| Compound | Symmetry | Case | Functional | Remark | Result |
|---|---|---|---|---|---|
| orthorhombic Rh₁₀Pd₂Ga₃V₅ | Pmmm | - | ML-r2SCAN | - | interband ε2 (0.75 eV) 58 |
| orthorhombic Zn₄CdTe₄Se | Imm2 | Ho replacing Zn, at the chemical potential limit most favorable to the defect | ML-r²SCAN+rVV10 with HSE06 band edges | further charges may be stable | formation energy with Fermi level at valence band top (charge +2) 0.7 eV |